Approximate values from a learned model (not simulated directly).

Crystal & Space group & System & Theory & Remark & Result \\
\hline
strontium hafnate/potassium tantalate heterojunction grown on PbSnO$_3$(001) & - & - & an ML model of a dielectric-dependent hybrid + SOC & this method failed a lab check & valence-band edge of SrHfO$_3$ above that of KTaO$_3$ -0.45 eV \\
bilayer Al$_2$Se$_5$ & - & - & ML-r²SCAN+rVV10 & this method failed a lab check & interfacial work of separation 0.269 J/m2 \\
Mo-ended CuAl2-structured dimolybdenum boride (001)–CuPd(110) interface & - & - & ML-r²SCAN+rVV10 & this method failed a lab check & ideal work of separation (W$_{sep}$) 4.53 J/m2 \\
W4Sc7N7S8 & P21 & - & ML-HSE & - & predicted bandgap energy 0.94 eV \\
Ni$_5$Ga$_3$/InAlAs$_2$(001) contact & - & - & ML-r²SCAN with HSE06 band edges & this method failed a lab check & n-type barrier height 0.61 eV \\
monoclinic Fe$_3$Ni$_4$Ir(10$\bar{1}$) & C2/m & - & ML-r²SCAN & - & surface formation energy 2.48 J/m2 \\
Ti2Ir2AlBi & No. 122 & O substituting for Bi (OBi) & ML-r²SCAN with HSE06 band edges & further charges may be stable & charge-state transition level (0/-1) referenced to the VBM 0.37 eV \\
orthorhombic CuZnSnO$_4$ & Imma & - & ML-HSE & - & predicted bandgap energy 3.08 eV \\
AlGaAs$_2$(112) [zincblende (110)]/platinum(II) sulfide (112) heterojunction & - & - & ML-r²SCAN+rVV10 with HSE06 band edges & - & valence-band edge of AlGaAs$_2$ above that of PtS 0.21 eV \\
KZnB3O6 & P-1 & boron vacancy (V_B) diffusion, ion charge: 2, path: the easiest & ML-r²SCAN on a learned potential's paths & - & barrier height for migration 1.29 eV \\
Ge$_{42}$S$_{24}$Sb$_9$Si$_{25}$ glass & - & - & ML-r²SCAN with HSE06's shift & a learned potential made the glass; this method failed a lab check & predicted optical band gap E$_g$ from the Tauc plot 0.72 eV \\
amorphous Si95Mg5 oxynitride with 73% N & - & - & ML-r²SCAN+rVV10 & a learned potential made the glass & formation energy per atom -1.51 eV per atom \\
magnesium cyanamide (01$\bar{1}$2)/copper indium sulfide (101) heterojunction & - & - & ML-r²SCAN+rVV10 with HSE06 band edges & - & valence-band edge of MgCN$_2$ above that of CuInS$_2$ -1.23 eV \\
monoclinic RbLiO$_2$ & P2$_1$/c & - & ML-HSE & - & predicted bandgap energy 4.57 eV \\
BiGaO$_3$/lead titanate heterojunction grown on NdGaO$_3$(001) & - & - & an ML model of a dielectric-dependent hybrid + SOC & this method failed a lab check & conduction-band edge of PbTiO$_3$ above that of BiGaO$_3$ -0.63 eV \\
monolayer h-BN in contact with titanium disulfide & - & - & ML-r²SCAN+rVV10 & - & work of separation without relaxation 0.27 J/m2 \\